## Y57Sn5S38 glass
ML-r2SCAN+rVV10 results
remark: a learned potential made the glass
elastic modulus: 69 GPa

## rhombohedral ordered MgBr0.5Cl1.5 (R-3m, rhombohedral), substitutional Li on the Mg site (Li_{Mg}), at the chemical potential limit most favorable to the defect
ML-r2SCAN+rVV10 with HSE06 band edges results
remark: further charges may be stable
defect formation energy at mid-gap: 0.2 eV